Within an ML model of the study of adsorption in HSE06 (starting from r²SCAN+rVV10's structures), the (010) facet of Zr₂Se (#58) is found to have a HSE06 adsorption energy of CO of -2.9 eV. ordered Sn₀.₇Ge₀.₃ (#12) was studied in ML-r²SCAN, where its formation energy from the elements equals 0.1 eV/atom. Within ML-r²SCAN, the (11-20) surface of ZnAlCrS4 (P3m1) is found to have a valence band maximum below the vacuum level of 6.0 eV. SrNi₄P₁₂ (#204) was studied in ML-GGA-PBEsol, where its shear modulus μ equals 72 GPa. The (101) surface of Ca2ZnWO6 (C2/m) was studied in ML-r²SCAN, where its valence band maximum below the vacuum level equals 6.0 eV. Ba₂ZnMoN₄ (#59) was studied in ML-r²SCAN, where its formation energy from the elements equals -0.9 eV/atom. Within ML-r²SCAN, a neutral C vacancy in W3MnC4 (P-6m2) (C-rich) is found to have a ΔEf of 1.4 eV. The point defect Sc_S in CePaS₄ (#141) was studied in ML-HSE (remark: further charges may be stable), where its acceptor ionization energy (-/0) equals 1.3 eV.